# Predictions of a model fitted to DFT for possibly hypothetical materials

When glassy Si-B-Sc-Y-O (cation ratio Si:B:Sc:Y = 78:8:8:6) is calculated with ML-r²SCAN with HSE06's shift (remark: a learned potential made the glass; this method failed a lab check), the predicted optical gap E_opt from Tauc extrapolation is 6.58 eV.

We ran ML-r²SCAN+rVV10 on Pnma PtSi(100) on R-3m RbNdS2(0001) (remark: this method failed a lab check) and found that its work of separation is 0.38 J m-2.

We ran ML-HSE06+SOC on Al₀.₁₂₅Ga₀.₈₇₅As₀.₃₇₅Sb₀.₆₂₅/AlAsSb (Sb fraction 0.5) on In₀.₂₅Ga₀.₇₅As(001) (remark: this method failed a lab check) and found that its conduction band offset Ec(AlAs₀.₅Sb₀.₅) − Ec(Al₀.₁₂₅Ga₀.₈₇₅As₀.₃₇₅Sb₀.₆₂₅) is -0.08 eV.

When largely disordered La3Ru on amorphous ZrO2 is calculated with ML-r2SCAN meta-GGA (remark: a learned potential made the glass; this method failed a lab check), the metal gate effective work function is 3.52 eV.

We ran ML-r²SCAN+D4 on Ni3Bi5Sb [P31m] and found that its predicted band-gap energy is 0.00 eV.

We ran ML-r2SCAN meta-GGA on Ge as a dilute alloying solute in gallium [Fm3̄m] and found that its E_sol relative to the pure solute element is 0.61 eV.

When amorphous Si48B22Mg21Y9 oxynitride with 20% N is calculated with ML-r²SCAN+rVV10 (remark: a learned potential made the glass), the formation energy per atom (E_form) is -2.57 eV per atom.

When CdZnS2 [F-43m] is calculated with ML-HSE06 hybrid DFT, the predicted band-gap energy is 2.50 eV.